Estimates for ideal, clean interfaces

With ML-estimated r²SCAN+rVV10, we obtain for ZrGe2(010)/Zr3Si(100) a work of separation (WoS) of 3.69 J m⁻².
With ML-estimated r²SCAN+rVV10, we obtain for BiTaO4(010)/TiO2(101) [I41/amd] a work of separation (WoS) of 0.34 J m⁻².
With ML-estimated r²SCAN+rVV10, we obtain for I4/mmm NbPd3(112) on Pmmn RuB2(100) a work of separation (WoS) of 4.2 J m⁻².
With ML-estimated r²SCAN+rVV10, we obtain for LaSn3(100)/Ho2O2Se(0001) (remark: this method failed a lab check: work of separation) a work of separation (WoS) of 1 J m⁻².
With ML-estimated r²SCAN+rVV10, we obtain for MnF2(110)/Ag2GeS3(110) a work of separation (WoS) of 0.5 J m⁻².
With ML-estimated r²SCAN+rVV10, we obtain for Na3OCl(110)/KCl(110) a work of separation (WoS) of 0.53 J m⁻².
Calculations on Ag(111)/CuAu3(110) with ML-estimated r²SCAN+rVV10 yield a work of separation (WoS) of 2.24 J m⁻².
Calculations on Co(0001)/PtSi(111) with ML-estimated r²SCAN+rVV10 (remark: this method has passed no lab check, and failed one on pairs that react) yield an interfacial cleavage energy of 3.29 J m⁻².
With ML-estimated r²SCAN+rVV10, we obtain for Pm-3m TiRe(111) on Pm-3m SrTiO3(110) (remark: this method failed a lab check: work of separation) a work of separation (WoS) of 2.15 J m⁻².
With ML-estimated r²SCAN+rVV10, we obtain for W2C(101)/GaS(0001) (remark: this method failed a lab check: work of separation) a work of separation (WoS) of 1.18 J m⁻².
With ML-estimated r²SCAN+rVV10, we obtain for ScPt3(100)/ThGe(100) a work of separation (WoS) of 3.67 J m⁻².
Calculations on CuZn(110)/WO3(001) with ML-estimated r²SCAN+rVV10 (remark: this method failed a lab check: a work of adhesion's change between two substrates) yield an interfacial cleavage energy of 0.76 J m⁻².
With ML-estimated r²SCAN+rVV10, we obtain for Pt3Si(10-1)/Li2Te(110) (remark: this method failed a lab check: work of separation) a work of separation (WoS) of 1.23 J m⁻².
Calculations on LaRh(010)/Y5Si3(10-10) with ML-estimated r²SCAN+rVV10 yield a work of separation (WoS) of 1.81 J m⁻².
With ML-estimated r²SCAN+rVV10, we obtain for Ni2Si(101)/Pd4S(110) a work of separation (WoS) of 3.75 J m⁻².
With ML-estimated r²SCAN+rVV10, we obtain for Cu(100)/InSe(0001) [P63/mmc] (remark: this method failed a lab check: work of separation) a work of separation (WoS) of 0.77 J m⁻².